Surrogate-model predictions for materials that may not exist (not simulated directly):

MgTe2(110) [Pa-3] deposited on NaCl(110) [Fm-3m], fit 2 by ML-r2SCAN+rVV10 (remark: this method failed a lab check) -> work per unit area to separate the interface into two free surfaces 0.44 J m-2
Fm-3m BaO(100) on Fm-3m LuS(100) by ML-r2SCAN+rVV10 (remark: this method failed a lab check) -> work per unit area to separate the interface into two free surfaces 1.16 J m-2